ML estimates for known or invented materials (not calculations).

When Cs4Al3Ti4BO16 (space group I-42m, no. 121) is calculated with ML-r2SCAN, the bulk modulus is 70 GPa.

When ZrTi3InAtO11 (space group P2/c, no. 13) is calculated with ML-r²SCAN+U, the E_f is -2.72 eV atom⁻¹.

We ran ML-r²SCAN+D3 on amorphous As51Si17Se11S21 (remark: a learned potential made the glass) and found that its formation energy E_f is -0.15 eV atom⁻¹.

We ran ML-HSE06 on an oxygen interstitial (O_i) in barium platinate (space group Pm-3m, no. 221) (remark: further charges may be stable) and found that its (1+/0) defect level above the top of the valence band is 0.34 eV.

When GeS2 (space group Fd-3m) is calculated with ML-r2SCAN, the electron effective mass is 0.33 mₑ.

When BaSiN2 (space group Pnma, no. 62) is calculated with ML-r2SCAN, the ε(0) is 16.9.

When amorphous La42Ti27Ni22Bi9 oxide is calculated with ML-r²SCAN with HSE06's shift (remark: a learned potential made the glass; this method failed a lab check), the estimated Tauc bandgap Eg is 4.09 eV.

We ran ML-r²SCAN+rVV10 on V(110) deposited on Si-ended CoSi(111) (FeSi type) (remark: this method failed a lab check) and found that its interface separation energy is 4.83 J m-2.

We ran ML-r²SCAN with HSE06 band edges on a lanthanum monovacancy (V_La) in La2Be2ZrO7 (space group P-421m, no. 113) (in the growth that favours it most) (remark: further charges may be stable) and found that its formation energy (EF = Eg/2) is 1.45 eV.

When Ti3N2 (space group Immm, no. 71) is calculated with ML-HSE06, the estimated bandgap is 0.00 eV.

We ran ML-r²SCAN with hybrid band edges on the amorphous Ga0.6Zr0.4O1.46N0.16/InAs insulator-semiconductor interface (remark: a learned potential made the glass; this method failed a lab check) and found that its conduction band offset (Ga0.6Zr0.4O1.46N0.16 minus InAs) is 2.35 eV.

When the amorphous SiO2/HfO2 interface with 3.6×10¹⁴ gadolinium atoms per cm² added as an oxide layer is calculated with ML-r2SCAN (remark: a learned potential made the glass; this method failed a lab check; the HfO2 is largely crystalline), the threshold-voltage change (ΔVTH) is -0.446 V.

We ran ML-r²SCAN+rVV10 with HSE06 band edges on the cubic LiI(110)/cubic CdF2(111) interface and found that its VBO (LiI relative to CdF2) is 3.75 eV.

When AlFe4Ge6 (space group I-42m, no. 121) is calculated with ML-r2SCAN, the estimated bandgap is 0.00 eV.

We ran ML-TASK on K2AlHF4 (space group P4/mmm, no. 123) and found that its estimated bandgap is 7.36 eV.

When the CoSi/Ga2AsP(110) interface is calculated with ML-r2SCAN, the interface energy per unit area is 1.80 J m-2.